Estimated by a model fitted to DFT

Q: What does ML-estimated r2SCAN give for Ti(i)(+2) in ZnSe (zinc-blende)?
A: The migration barrier is 1.19 eV.

Task: estimate the ML-predicted r2SCAN result for vacancy-assisted Ga on O sites (with V_O) carrying total charge -1 in BeO (wurtzite).
Answer: migration energy 4.69 eV

Task: estimate the estimated HSE06 result for Ta_i with charge +5 in anatase TiO2.
Answer: migration barrier 2.44 eV

Task: estimate the ML-predicted r2SCAN result for As_i in charge state +3 in HfO2 in Pca21 (polar orthorhombic).
Answer: migration barrier 2.06 eV

Q: What does surrogate r2SCAN give for Bi_i in charge state +2 in Ge (diamond-cubic)?
A: The long-range migration barrier is 1.5 eV.

Task: estimate the ML-r2SCAN result for Mn migration by the vacancy mechanism in GaN in P63mc (wurtzite, on Ga's site, paired with a vacancy of Ga, charge -4).
Answer: diffusion barrier 2.1 eV

Q: What does estimated r2SCAN give for interstitial vanadium diffusion in tetragonal ZrO2 in P42/nmc (+1 charge state)?
A: The migration barrier is 2.18 eV.

Task: estimate the ML-estimated r2SCAN result for Ta interstitial with charge +2 in In2O3 (bixbyite).
Answer: kinetic barrier to long-range diffusion 1.72 eV

Q: What does ML-r2SCAN give for migration of interstitial silicon in GaP in F-43m (zinc-blende, charge +2)?
A: The diffusion barrier is 1.16 eV.

Task: estimate the ML-predicted r2SCAN result for the interstitial Co atom, q = 0 in SnO in P4/nmm (tetragonal).
Answer: activation energy for migration 0.51 eV

Q: What does surrogate r2SCAN give for C in interstitial configuration in charge state -2 in wurtzite ZnO?
A: The migration enthalpy is 1.4 eV.

Q: What does ML-estimated r2SCAN give for interstitial Cr diffusion in InGaAs2 in P-4m2 (ordered zinc-blende, charge +3)?
A: The migration energy is 1.03 eV.